Neural-network predictions for known or invented materials

- BiCaNbO5 (P-1): ML-r²SCAN+U mean electron mass 1.7 electron masses